Machine-learning estimates, not calculations

formula, theory, remark, result
ThN(111)/Ti5Si3(0001), ML-estimated r2SCAN+rVV10, -, interface separation energy 2.99 J/m²
Co2FeSi(110)/Zr5Si3(10-10), ML-estimated r2SCAN+rVV10, -, interface separation energy 3.87 J/m²
P-3m1 Zr5Te6(10-11) on I41md NbAs(101), ML-estimated r2SCAN+rVV10, -, interface separation energy 1.57 J/m²
interface between Bi(0001) and fluorite-structured PbF2(110), ML-estimated r2SCAN+rVV10, this method failed a lab check: a work of adhesion's change between two substrates, work of interfacial separation per unit area 0.24 J/m²
Ni2In3(01-11)/TmIn3(100), ML-estimated r2SCAN+rVV10, -, interface separation energy 1.83 J/m²
Er(0001)/HfS2(0001), ML-estimated r2SCAN+rVV10, this method failed a lab check: work of separation, interface separation energy 2.62 J/m²
TiAl(101) on Ta-ended TaN(10−12) (tungsten carbide structure), ML-estimated r2SCAN+rVV10, "this method has passed no lab check, and failed one on pairs that react", work of interfacial separation per unit area 3.56 J/m²
interface between Ni(001) and scheelite-structured HfGeO4(112), ML-estimated r2SCAN+rVV10, this method failed a lab check: a work of adhesion's change between two substrates, work of interfacial separation per unit area 2.19 J/m²
MgB2(10-11)/α-W(100), ML-estimated r2SCAN+rVV10, -, interface separation energy 4.34 J/m²
interface between Pt3Sn(111) and TaN-ended ε-Fe2N-structured Ta2N(11−21), ML-estimated r2SCAN+rVV10, "this method has passed no lab check, and failed one on pairs that react", work of interfacial separation per unit area 3.94 J/m²
BaO2(001)/ZnO(11-20), ML-estimated r2SCAN+rVV10, -, interface separation energy 1.38 J/m²
Pm-3m HoRh(110) on Pm-3m TiRe(100), ML-estimated r2SCAN+rVV10, -, interface separation energy 3.93 J/m²
Ti3AlC(111)/CaSe(100), ML-estimated r2SCAN+rVV10, this method failed a lab check: work of separation, interface separation energy 1.11 J/m²
P6/mmm ScB2(10-11) on Fm-3m TiN(100), ML-estimated r2SCAN+rVV10, -, interface separation energy 1.75 J/m²
Fe3Al(100)/NbB2(10-11), ML-estimated r2SCAN+rVV10, -, interface separation energy 4.24 J/m²
P63/mmc TaS2(0001) on I4/mcm Pt3Ge(101), ML-estimated r2SCAN+rVV10, -, interface separation energy 1.7 J/m²
YCu5(10-10)/YGe3(010), ML-estimated r2SCAN+rVV10, -, interface separation energy 3.03 J/m²
Ba3SnO(100)/NbRu(111), ML-estimated r2SCAN+rVV10, -, interface separation energy 2.53 J/m²
RaF2(111)/Ge2As2Te5(0001), ML-estimated r2SCAN+rVV10, -, interface separation energy 0.76 J/m²
ε-GaSe(0001)/MnF2(100), ML-estimated r2SCAN+rVV10, -, interface separation energy 0.24 J/m²
I4/mcm Mo5Si3(101) on Cmc21 Si2N2O(100), ML-estimated r2SCAN+rVV10, this method failed a lab check: work of separation, interface separation energy 3.06 J/m²
Fe(100)/NiSi(111), ML-estimated r2SCAN+rVV10, -, interface separation energy 4.36 J/m²
NiGe(001)/ThN(100), ML-estimated r2SCAN+rVV10, -, interface separation energy 2.19 J/m²
P4/nmm ZrSiSe(001) on P-421c Pd4S(110), ML-estimated r2SCAN+rVV10, -, interface separation energy 1.53 J/m²
FeRh(110)/Ta(110), ML-estimated r2SCAN+rVV10, -, interface separation energy 4.46 J/m²
MoB2(10-14)/MgTe(11-20), ML-estimated r2SCAN+rVV10, this method failed a lab check: work of separation, interface separation energy 1.06 J/m²
CoSi2(110)/Ta2AlC(0001), ML-estimated r2SCAN+rVV10, -, interface separation energy 4.93 J/m²
P-3m1 Er2O2Se(0001) on P2/c ZnWO4(110), ML-estimated r2SCAN+rVV10, -, interface separation energy 1.46 J/m²
NbSb2(20-1)/cubic BN(110), ML-estimated r2SCAN+rVV10, this method failed a lab check: work of separation, interface separation energy 0.43 J/m²
P42/mnm FeF2(101) on I41/a BaWO4(101), ML-estimated r2SCAN+rVV10, -, interface separation energy 0.65 J/m²
Ti3O(0001)/YAlO3(110), ML-estimated r2SCAN+rVV10, this method failed a lab check: work of separation, interface separation energy 2.75 J/m²
SnO2(100)/PrScO3(001), ML-estimated r2SCAN+rVV10, -, interface separation energy 2.42 J/m²